Approximate values: calculated results with some random noise added.

[approximate dielectric-dependent hybrid+SOC] The CBO (second layer − the first layer) for the interface of β-Al$_{1.25}$In$_{0.5}$Ga$_{0.25}$O$_3$ with β-Al$_{0.75}$In$_{0.5}$Ga$_{0.75}$O$_3$, coherently strained to ($\bar{2}$01)-oriented β-Al$_{1.25}$In$_{0.5}$Ga$_{0.25}$O$_3$ is -0.27 eV.
With the approximate HSE06+SOC functional, the CBO (second layer − the first layer) for the interface of gallium antimonide with In$_{0.125}$Al$_{0.125}$Ga$_{0.75}$As$_{0.5}$Sb$_{0.5}$, coherently strained to (001)-oriented InP$_{0.875}$Sb$_{0.125}$ works out to -0.13 eV.
The CBO (second layer − the first layer) obtained with approximate HSE06+SOC for the interface of Hg$_x$Cd$_{1-x}$S (x = 0.5) with magnesium selenide, coherently strained to (001)-oriented InP is about 1.9 eV.
We consider the interface of Hg$_{0.0625}$Zn$_{0.75}$Cd$_{0.1875}$Se with Zn$_{0.8125}$Cd$_{0.1875}$S$_{0.5625}$Se$_{0.4375}$, coherently strained to (001)-oriented GaAs, for which the approximate HSE06+SOC CBO (second layer − the first layer) is 0.25 eV.
Approximate HSE06+SOC | the interface of In$_x$Al$_{1-x}$Sb (x = 0.8125) with InAs$_{1-x}$Sb$_x$ (x = 0.875), coherently strained to (001)-oriented In$_{0.8125}$Al$_{0.1875}$Sb (remark: a layer has next to no gap) | CBO (second layer − the first layer) | -0.13 eV
The CBO (second layer − the first layer) for the interface of Al$_x$Ga$_{1-x}$P (x = 0.6875) with In$_{0.0625}$Al$_{0.875}$Ga$_{0.0625}$As, coherently strained to (001)-oriented GaAs, according to approximate HSE06+SOC, is about 0.04 eV.
Next is the interface of InAs$_{1-x}$P$_x$ (x = 0.875) with In$_x$Ga$_{1-x}$As (x = 0.5625), coherently strained to (110)-oriented InP, where approximate HSE06+SOC puts the CBO (second layer − the first layer) at -0.37 eV.
What does approximate dielectric-dependent hybrid+SOC give for the CBO (second layer − the first layer) of the interface of lanthanum lutetium oxide with Ba$_{0.5}$Sr$_{0.5}$Zr$_{0.75}$Sn$_{0.25}$O$_3$, coherently strained to (001)-oriented Ba$_{0.5}$Sr$_{0.5}$Zr$_{0.75}$Sn$_{0.25}$O$_3$ (remark: this method failed a lab check: barrier for electrons)? -1.31 eV.
Q: What is the approximate dielectric-dependent hybrid+SOC CBO (second layer − the first layer) for the interface of potassium niobate with silver tantalate, coherently strained to (001)-oriented KNbO$_3$ (remark: this method failed a lab check: barrier for electrons)? A: about 0.71 eV.
At the approximate HSE06+SOC level, the CBO (second layer − the first layer) for the interface of In$_{0.4375}$Al$_{0.5}$Ga$_{0.0625}$As with GaAs$_{1-x}$Sb$_x$ (x = 0.375), coherently strained to (110)-oriented GaAs is about 0.31 eV.
The value we adopt for the approximate HSE06+SOC CBO (second layer − the first layer) of In0.1875Al0.8125Sb/In0.875Al0.0625Ga0.0625As on InAs(001) is -1.26 eV.
Approximate dielectric-dependent hybrid+SOC puts the CBO (second layer − the first layer) for the interface of β-Al$_{0.25}$In$_{0.25}$Ga$_{1.5}$O$_3$ with β-(Al$_x$Ga$_{1-x}$)$_2$O$_3$ (x = 0.125), coherently strained to (010)-oriented β-Al$_{0.25}$Ga$_{1.75}$O$_3$ at about 0.4 eV.
With exchange and correlation described by approximate HSE06+SOC, the CBO (second layer − the first layer) for ZnTe/Hg0.25Zn0.75S0.0625Se0.0625Te0.875 on ZnTe(001) is -0.9 eV.
